# Properties predicted by machine learning for known or invented materials (not simulated directly)

Task: estimate the ML-r²SCAN, from the Fermi surface result for LuHf4Sc8N11 (P1).
Answer: mean plasma frequency 4.1 eV

Task: estimate the ML-r2SCAN result for Hf2MgNi2 (P4/mbm).
Answer: electron-phonon resistivity at 300 K 38 μΩ-cm

Task: estimate the ML-r²SCAN with HSE06's shift result for non-crystalline Ge21Se45Si16Te18 (remark: a learned potential made the glass; this method failed a lab check).
Answer: estimated band gap energy by the Tauc method 1.2 eV

Q: What does ML-r²SCAN+rVV10 give for P42/mnm SnO2(110) on F-43m InP(100) (remark: this method failed a lab check)?
A: The work of separation W_sep is 1.6 J m⁻².

Q: What does ML-r²SCAN+rVV10 give for CuZn (110)/1L-MoS2?
A: The unrelaxed work of adhesion is 0.7 J m⁻².

Q: What does ML-HSE06 give for NaCdSbSe3 (C2/c)?
A: The high-frequency relative permittivity is 7.5.

Q: What does ML-HSE06 give for CaNiO2 (R-3m)?
A: The estimated band-gap energy is 4.9 eV.

Q: What does ML-r2SCAN give for AgCu4F7 (Imm2) (remark: without LO-TO splitting)?
A: The maximum zone-center phonon frequency (no LO-TO splitting) is 527 cm^-1.

Q: What does ML-r²SCAN, quasi-harmonic to first order give for Sn9Pd2W3Au4 (C2/m)?
A: The direction-averaged linear expansion coefficient αL(300 K) computed with the r2SCAN functional is 12 ×10⁻⁶ K⁻¹.

Task: estimate the ML-r²SCAN and r²SCAN+rVV10 result for InAlTe3 (Cc).
Answer: high-frequency relative permittivity 8

Q: What does ML-r2SCAN give for Hf2Mn3Ge (R-3m)?
A: The estimated band-gap energy is 0.0 eV.

Task: estimate the ML-r²SCAN+rVV10 result for IrTe2/1L-WS2.
Answer: unrelaxed work of adhesion 0.3 J m⁻²

Q: What does ML-r²SCAN with HSE06 band edges give for OsB2 deposited on ZnO (10-10) (remark: this method failed a lab check)?
A: The Schottky barrier Φn is -0.2 eV.

Task: estimate the ML-r2SCAN result for Ca4LaZn5 (Fmmm).
Answer: estimated band-gap energy 0.0 eV

Task: estimate the ML-r²SCAN with HSE06 band edges result for a substitutional Si impurity at the B site (Si_B) in CaGaO(BO3) (Ccc2) (remark: further charges may be stable).
Answer: ε(0/-1) − Ev 5.0 eV

Task: estimate the ML-r²SCANh result for Li2HgSiTe4 (I-42m) (remark: without LO-TO splitting).
Answer: maximum zone-center phonon frequency (no LO-TO splitting) 401 cm^-1

Task: estimate the ML-r²SCAN with HSE06 band edges result for Ti2Cu3 deposited on AlN (000-1) (remark: this method failed a lab check).
Answer: Schottky barrier Φn 1.8 eV

Task: estimate the ML-r2SCAN result for a BaPdIn4(130) slab (Cmcm).
Answer: surface formation energy 0.7 J m⁻²

Task: estimate the ML-r²SCAN and HSE06 result for Li4ScF7 (P-1).
Answer: static relative permittivity 7

Task: estimate the ML-r²SCAN+rVV10 with HSE06 band edges result for monolayer HfS2 on Rh(111) (remark: this method failed a lab check).
Answer: Schottky barrier Φn 0.6 eV

Q: What does ML-r²SCAN+rVV10 with HSE06 band edges give for R-3c NaNO3(0001) on Cmce BaSiN2(010)?
A: The valence band offset of the film with respect to the substrate is -4.1 eV.

Task: estimate the ML-r²SCAN, quasi-harmonic to first order result for GaAuO3 (Cm).
Answer: direction-averaged linear expansion coefficient αL(300 K) computed with the r2SCAN functional 7 ×10⁻⁶ K⁻¹

Q: What does ML-r2SCAN give for Mg4Zn4TeSe2S5 (P2_1)?
A: The isotope-pure κph at T = 300 K, averaged over directions (BTE, r2SCAN) is 9 W m⁻¹ K⁻¹.

Task: estimate the ML-r²SCAN+rVV10 result for non-crystalline HfO2-La2O3-Al2O3-Y2O3 (20.6 mol% La2O3, 14.9 mol% Al2O3 and 6.4 mol% Y2O3, balance HfO2) (remark: a learned potential made the glass).
Answer: mass density (ρ) 7.0 g/cc